ML-r2SCAN+rVV10 predicts that the thallium(I) tetrachlorogallate (001) surface (No. 62) (from the bulk band edges) has an ionisation energy of 7.79 eV.
ML-r2SCAN gives the PbSc₂Se₄ (20-1) surface (No. 12) (from the bulk band edges) an ionisation energy of 4.90 eV.
ML-r2SCAN predicts that the Mg₂NbN₃ (110) surface (No. 15) (from the bulk band edges) has an ionisation energy of 4.01 eV.
ML-r2SCAN predicts that the (001) surface of Zn3Sc2O5S (P4/mmm) (from the bulk band edges) has an ionisation energy of 6.51 eV.
ML-r2SCAN predicts that the Sr₄InTaO₈ (110) surface (No. 82) (from the bulk band edges) has an ionisation energy of 4.48 eV.
ML-HSE06 predicts that a (11-1)-oriented surface of La₂O₂(O₂) (No. 12) (from the bulk band edges) has an ionisation energy of 6.02 eV.
ML-r2SCAN gives the Sr₃In₂O₆ (101) surface (No. 139) (from the bulk band edges) an ionisation energy of 4.46 eV.
ML-r2SCAN+U gives the BaAl₂GeO₅ (010) surface (No. 71) (from the bulk band edges) an ionisation energy of 5.66 eV.
ML-r2SCAN gives the FrNaEr₂S₄ (10-2) surface (No. 1) (from the bulk band edges) (remark: 4f levels left out) an ionisation energy of 4.80 eV.
ML-HSE06 predicts that the NaEuBr₃ (102) surface (No. 62) (from the bulk band edges) has an ionisation energy of 5.02 eV.
ML-HSE06 predicts that the PbMn(CO₃)₂ (10-11) surface (No. 148) (from the bulk band edges) has an ionisation energy of 6.40 eV.
ML-HSE06 gives the MgBe₂Se₃ (120) surface (No. 43) (from the bulk band edges) an ionisation energy of 6.46 eV.
ML-r2SCAN predicts that the Sr₂ZrTiO₆ (210) surface (No. 225) (from the bulk band edges) has an ionisation energy of 5.53 eV.
ML-r2SCAN gives the SrAs₂O₆ (10-11) surface (No. 162) (from the bulk band edges) an ionisation energy of 8.02 eV.
ML-r2SCAN+rVV10 gives the (40-1) surface of FeTa2S6 (C2/m) (from the bulk band edges) an ionisation energy of 5.74 eV.
ML-r2SCAN gives the Sr₄W₃TiS₁₂ (010) surface (No. 8) (from the bulk band edges) an ionisation energy of 4.70 eV.
ML-HSE06 gives the Li₂₄As₃Br₁₂N (111) surface (No. 225) (from the bulk band edges) an ionisation energy of 4.33 eV.
ML-HSE06 predicts that the Ca₈PtSi₂O₁₄ (100) surface (No. 5) (from the bulk band edges) has an ionisation energy of 5.21 eV.
ML-r2SCAN+rVV10 predicts that the KYS₂ (11-26) surface (No. 166) (from the bulk band edges) has an ionisation energy of 5.03 eV.
ML-r2SCAN+rVV10 gives the (001) surface of MgBe2Ga2Sn3P8 (P1) (from the bulk band edges) an ionisation energy of 5.28 eV.
ML-r2SCAN gives the Ba₈Zr₃Ta₄O₂₄ (02-21) surface (No. 166) (from the bulk band edges) an ionisation energy of 4.99 eV.
ML-r2SCAN+rVV10 predicts that the Li₂CdSiTe₄ (001) surface (No. 121) (from the bulk band edges) has an ionisation energy of 4.61 eV.
ML-HSE06 predicts that the SrLaAlTiO₆ (112) surface (No. 82) (from the bulk band edges) has an ionisation energy of 7.31 eV.
ML-HSE06 gives the (010) surface of Ca2(O2)F2 (P21212) (from the bulk band edges) an ionisation energy of 6.35 eV.
ML-HSE06 gives the InV₃O₉ (101) surface (No. 20) (from the bulk band edges) an ionisation energy of 9.73 eV.
ML-HSE06 gives the Mg₂ZrW₃O₈ (100) surface (No. 227) (from the bulk band edges) an ionisation energy of 4.18 eV.
ML-r2SCAN predicts that the Bi₂(TeO₄)₃ (100) surface (No. 15) (from the bulk band edges) has an ionisation energy of 6.94 eV.
ML-HSE06 predicts that the Cs₂Ag₂HfS₄ (101) surface (No. 21) (from the bulk band edges) has an ionisation energy of 5.16 eV.
ML-HSE06 gives the ZnHfO₃ (01-12) surface (No. 148) (from the bulk band edges) an ionisation energy of 7.23 eV.
ML-r2SCAN gives the (001) surface of AgBi2S3F (P21/m) (from the bulk band edges) an ionisation energy of 5.42 eV.
ML-HSE06 gives the Ag₂GeTeS₂ (010) surface (No. 44) (from the bulk band edges) an ionisation energy of 5.61 eV.
ML-r2SCAN predicts that the TlScF₆ (10-14) surface (No. 148) (from the bulk band edges) has an ionisation energy of 10.87 eV.